Values estimated by a neural network.

an ML model of a learned potential gives glassy Si0.36La0.34Al0.3O1.264N0.277 a mass density ρm of 4.22 g/cm^3.
ML-DFT (r2SCAN) gives HoCo4Ni (P-6m2) a modulus of rigidity of 59 GPa.
ML-hybrid DFT (HSE06) gives GdHoMg3Zn3As6 (I-4) (remark: 4f levels left out) a predicted energy gap of 1.21 eV.
ML-DD-r2SCANH with spin-orbit coupling predicts that MgTiNi2Bi2 (R3m) has a predicted energy gap of 0.35 eV.
ML-r2SCAN+rVV10 gives C28H26N2O4Si (C2) an effective mass of a hole (m*h) of 12.8 m0.
ML-r2SCAN+rVV10 with HSE06 band edges gives YSb (100) on RbCl (100) (remark: this method failed a lab check) an n-SBH of 1.62 eV.
ML-DFT (PBEsol) predicts that Hf4NiC3 (Pm-3m) has a predicted energy gap of 0.00 eV.
ML-hybrid DFT (HSE06) gives the (101) surface of Sm3NS3 (Pnma) (from the bulk band edges) (remark: 4f levels left out) an ionization potential (IP) of 5.82 eV.